# Predictions of a model fitted to DFT (not first-principles results)

CaRu$_2$Ge$_2$Si in I4/mmm, No. 139 by ML-r²SCAN -> Debye temperature 408 K
Ca$_2$Fe$_2$AgO in F$\bar{4}$3m, No. 216 by ML-r²SCAN -> Debye temperature 361 K
HfSnAu$_2$ in Cmcm, No. 63 by ML-r²SCAN -> Debye temperature 179 K
Li$_2$Mn$_3$F$_{11}$ in P2$_1$/c, No. 14 by ML-r2SCAN+U -> Debye temperature 417 K
Ga$_3$Bi$_6$Te$_2$Pt$_6$Se$_4$ in Imm2, No. 44 by ML-r²SCAN -> Debye temperature 186 K
CaOS in Cmce, No. 64 by ML-r²SCAN -> Debye temperature 461 K
Zn$_{12}$Si$_2$Ni$_3$Ge in P4/mcc, No. 124 by ML-r²SCAN -> Debye temperature 352 K
Sm$_2$Er$_3$Sc$_2$Mn$_3$B$_5$ in P$\bar{6}$m2, No. 187 by ML-r2SCAN+rVV10 -> Debye temperature 342 K
KZrIn7Ge3F24 in P21/c by ML-r²SCAN -> Debye temperature 185 K
NaNp$_4$O$_{12}$ in Immm, No. 71 by ML-r²SCAN -> Debye temperature 331 K
Ho$_2$As in P6/mmm, No. 191 by ML-r²SCAN -> Debye temperature 257 K
TbPSe in Pnma, No. 62 by ML-r²SCAN -> Debye temperature 322 K
Ti$_3$MgNi$_4$ in R$\bar{3}$m, No. 166 by ML-r²SCAN -> Debye temperature 425 K
Ca$_7$Zn$_5$Ga$_6$Au$_6$ in Cmcm, No. 63 by ML-r²SCAN -> Debye temperature 243 K
Y$_6$BeAl$_2$Zn$_3$C$_3$ in P4/mmm, No. 123 by ML-r²SCAN -> Debye temperature 446 K
ScAl2Sn2PH2O10 in Fdd2 by ML-r2SCAN+U -> Debye temperature 540 K
Zr$_2$CoSi$_2$ in Immm, No. 71 by ML-r²SCAN -> Debye temperature 548 K
GaZr$_5$S$_8$ in C2/m, No. 12 by ML-r²SCAN -> Debye temperature 305 K
LaW$_2$Al$_{20}$ in Fd$\bar{3}$m, No. 227 by ML-r²SCAN -> Debye temperature 509 K
Ni$_5$CuSi$_3$ in P6$_3$/mcm, No. 193 by ML-r²SCAN -> Debye temperature 446 K
MnCrB3Ru5Se3 in P-6m2 by ML-r²SCAN -> Debye temperature 423 K
Tl$_2$AlF$_5$ in C2/c, No. 15 by ML-r2SCAN+rVV10 -> Debye temperature 184 K
Sc$_2$TiO$_5$ in Pnma, No. 62 by ML-r²SCAN -> Debye temperature 644 K
La$_4$AuIn$_3$ in P4/mmm, No. 123 by ML-r²SCAN -> Debye temperature 174 K
SrThSiO5 in C2/c by ML-r2SCAN+U -> Debye temperature 334 K
HgInGaTe$_2$Se$_2$ in P1, No. 1 by ML-r2SCAN+rVV10 -> Debye temperature 173 K
Ca$_4$TiSn$_3$Ge$_4$O$_{20}$ in P$\bar{1}$, No. 2 by ML-r²SCAN -> Debye temperature 494 K
C20H16Zn2N10O16 in P-1 by ML-r2SCAN+rVV10 -> Debye temperature 342 K
GaRa5S8 in P1 by ML-r²SCAN -> Debye temperature 189 K
Te$_6$Rh$_5$ in Immm, No. 71 by ML-r²SCAN -> Debye temperature 263 K
BaSr$_3$Ca$_8$O$_{12}$ in R32, No. 155 by ML-r²SCAN -> Debye temperature 518 K
Hf3Ag2Au in P-3m1 by ML-r²SCAN -> Debye temperature 194 K